Predictions of a model fitted to DFT for materials that may not exist.

ML-r2SCAN+U gives Al2CrO8Ti2 in No. 7 a m_e* of 6.2 m₀.

ML-r²SCAN gives CaLi2O7Ta2 in No. 139 a hole effective mass of 2.66 m₀.

ML-r²SCAN predicts that the V(Si)^{0} defect in hexagonal Si3Ti5 (silicon chemical potential at its upper limit) has an energy of formation of 4.12 eV.

ML-r²SCAN predicts that the (011) facet of C13H10N2O3 in No. 2 has an ionization potential of 5.58 eV.

ML-HSE06 predicts that Ag3RbS2 in No. 12 has an ε_∞ of 5.78.

ML-HSE06 gives C15MnO16 in No. 229 a predicted bandgap energy of 3.88 eV.

ML-r²SCAN predicts that the (211) facet of BCo2 in No. 140 has a vacuum work function of 4.97 eV.

ML-r²SCAN predicts that La18Al13SiAg in Cmce has a predicted bandgap energy of 0.00 eV.

ML-MS2 predicts that Ag2Y in No. 74 has a modulus of rigidity of 21.1 GPa.

ML-r²SCAN gives Ca4YZr in No. 38 a bulk modulus K of 25.4 GPa.

an ML model of a dielectric-dependent hybrid + spin-orbit coupling gives the KTa0.25Nb0.75O3/AgTaO3 heterojunction, strained to BiInO3 (001) (remark: this method failed a lab check) a valence-band edge of KTa0.25Nb0.75O3 above that of AgTaO3 of -0.23 eV.

ML-r²SCAN gives the (116) surface of Th2Ni2InBi in I-42d an ionization potential of 3.78 eV.